{"compound": "trigonal Ni₈AgTe₂", "space_group": "P3̄m1", "method": "ML-DFT-r2SCAN", "room-temperature resistivity [uOhm cm]": 29.0}
{"compound": "single-layer MoSi₂N₄ in contact with antimony(011̄2)", "method": "ML-r2SCAN+rVV10 with HSE06 band edges", "remark": "this method failed a lab check", "electron Schottky barrier [eV]": 0.47}
{"compound": "ZrCd3Sn2Te3O18", "space_group": "P312", "method": "ML-DFT-r2SCAN", "shear modulus μ [GPa]": 49}
{"compound": "K₀.₅Ag₀.₅TaO₃/Sr₀.₅Ca₀.₅ZrO₃ interface, pseudomorphic on LaScO₃(001)", "method": "an ML model of a dielectric-dependent hybrid + spin-orbit coupling", "remark": "this method failed a lab check", "valence band lineup (K₀.₅Ag₀.₅TaO₃ measured from Sr₀.₅Ca₀.₅ZrO₃) [eV]": 0.68}
{"compound": "tetragonal Ti₂IrPt", "space_group": "P4/mmm", "system": "Ti–Pt antisite pair, charge: 0", "method": "ML-DFT-r2SCAN", "antisite pair formation energy (nearby sites) [eV]": 1.20}
{"compound": "tetragonal LiCa₃In₄Ni₂", "space_group": "P4/mmm", "method": "ML-r2SCAN+rVV10", "predicted E_gap [eV]": 0.00}
{"compound": "orthorhombic HfSe₅", "space_group": "Cmcm", "method": "ML-vdW-DF3-opt2", "formation energy [eV atom⁻¹]": -0.66}
{"compound": "Zr2Ni3Bi3Sb2", "space_group": "P63/mmc", "system": "(10-10) surface", "method": "ML-r2SCAN+rVV10", "surface energy γ [J m⁻²]": 1.03}